K2ZnSi [Cmcm], Ga-on-Si substitution (Ga(Si)), in the growth environment that most promotes this defect; ML-r2SCAN with HSE06 band edges (remark: further charges may be stable); formation energy with the Fermi level at midgap 0.5 eV